Values estimated by a neural network.

According to ML-r²SCAN with HSE06 band edges, a Si-on-As substitution in SnBe2GeAs4 (I-4) (remark: further charges may be stable) has a charge-state transition level (0/+) referenced to the VBM of 0.01 eV.
At the ML-r²SCAN with HSE06 band edges level, a Li interstitial defect in WMnBa2O8 (I-4) (remark: further charges may be stable) shows a charge-state transition level (0/+) referenced to the VBM of 1.76 eV.
According to ML-r²SCAN, Sc4Cu7Sn6 (Im-3m) has a mean linear CTE at 300 K of 16.2 10⁻⁶/K.
According to ML-r²SCAN on a learned potential's paths, Ag migration by the vacancy mechanism in Ag (Fm-3m) (path: the easiest) has a migration barrier of 0.55 eV.
At the ML-r²SCAN level, the (100) facet of W2Mn2CH2 (Pbam) shows a specific surface energy of 2.05 J/m².
According to ML-r²SCAN, W2Rh2Ga7Y2 (I-4m2) has a Drude plasma frequency of 2.52 eV.
At the ML-HSE level, N on O's site in Ba2HoRuO6 (Fm-3m) (remark: further charges may be stable; 4f levels left out) shows a charge-state transition level (0/+) referenced to the VBM of 0.90 eV.
At the ML model of a dielectric-dependent hybrid+SOC level, the BaHf0.25Ti0.75O3–KTa0.25Nb0.75O3 heterointerface, strained to BaSnO3 (001) (remark: this method failed a lab check) shows a valence band discontinuity ΔEv (positive if higher in BaHf0.25Ti0.75O3) of -0.12 eV.
At the ML-HSE level, NbTlO2F2 (Pc) shows a predicted band gap of 4.07 eV.
At the ML-r²SCAN+rVV10 level, the TiS2–ML ZrSe2 interface shows a work per unit area to rigidly separate the interface of 0.24 J/m².
According to ML-r²SCAN, the (10-14) facet of Sc17B36As (R-3m) has a WF of 3.83 eV.
At the ML-r²SCAN level, the Hg impurity in Pt at T = 600 K shows a grain boundary segregation free energy of -0.34 eV.
According to ML-r²SCAN+rVV10 with HSE06 band edges, a Mo3Ga(110) contact on AgCd2GaS4(010) (remark: this method failed a lab check) has an electron injection barrier of 0.57 eV.
According to ML-r²SCAN with HSE06 band edges, a Sc2Sb contact on Ge(001) (remark: this method failed a lab check) has an electron injection barrier of 0.28 eV.
According to ML-r²SCAN, NiLa2P (I-4) has a Drude plasma frequency of 1.60 eV.
At the ML-r²SCAN+U and HSE06 level, LaGeF7 (P21/c) shows a low-frequency dielectric constant of 6.9.
According to ML-r²SCAN, Ca8AsPS4Br2 (Cmcm) has a bulk modulus of 48.0 GPa.
At the ML-r²SCAN+rVV10 with HSE06 band edges level, a F-on-Te substitution in CuYTe2 (P3m1) (remark: further charges may be stable) shows a charge-state transition level (0/+) referenced to the VBM of 1.11 eV.
According to ML-HSE, IrCo2 (Cmcm) has a predicted band gap of 0.00 eV.
According to ML-r²SCAN, the (100) facet of Co9Ga8In9Al8S4 (I-4m2) has a WF of 4.40 eV.
According to an ML model of the study of a defect (r²SCAN+rVV10, against HSE06's band edges, with one trapped carrier's self-interaction removed), Rb on Ba's site in Ba3LaLuS6 (R-3c) (remark: further charges may be stable) has a ΔEf of the defect at midgap under optimal growth conditions for its formation of -0.23 eV.
According to ML-r²SCAN+rVV10 with HSE06 band edges, the interface between Pt(001) and Li2O(111) (antifluorite structure) has an electron injection barrier of 4.66 eV.
At the ML-HSE level, TiIn6HgNa8S16 (P2/m) shows a predicted band gap of 1.72 eV.
At the ML-r²SCAN+rVV10 level, the interface between CuPd(110) and Li2O(110) (antifluorite structure) (remark: this method failed a lab check) shows a work of separation (WoS) of 1.25 J/m².